Output of a DFT surrogate for real and hypothetical materials

[ML-r²SCAN+rVV10] Ba2GaSe4 (P21/c), at 300 K: isotopically pure lattice thermal conductivity = 0.60 W/(m K)
[ML-r²SCAN+rVV10] Nb7InGa3H7Se7S12 (P21/c, no. 14), temperature: 300: mean lattice thermal conductivity with one isotope of each element at 300 K by the Boltzmann equation in r2SCAN = 4.2 W/(m K)
[ML-r²SCAN+U+rVV10] Rb3CoO3 (P63/m, no. 176), at 300 K: isotopically pure lattice thermal conductivity = 1.40 W/(m K)
[ML-r2SCAN] Cs4KGaPo2Pt2 (I4/mcm), temperature: 300: mean lattice thermal conductivity with one isotope of each element at 300 K by the Boltzmann equation in r2SCAN = 0.34 W/(m K)